compound & space group & case & method & surface energy γ [J/m²] \\
\hline
Zn$_{12}$Cu$_{5}$Sc$_{2}$ & R$\bar{3}$m, No. 166 & (01$\bar{1}$2) surface plane & ML-DFT-r2SCAN & 1.38 \\